Estimates from a network trained on simulations for real and hypothetical materials (not calculations)

Y₂Ga₇GePt₂ (Cmcm)
functional: ML-r²SCAN
E_f: -0.67 eV/atom

AcGe₂ (Cmmm)
functional: ML-r²SCAN
E_f: -0.66 eV/atom

Y₂Ni₄IrAs₃ (P4̄m2)
functional: ML-r²SCAN
E_f: -0.75 eV/atom

Zr₄Cr₂PtRh (P2)
functional: ML-r²SCAN
E_f: -0.43 eV/atom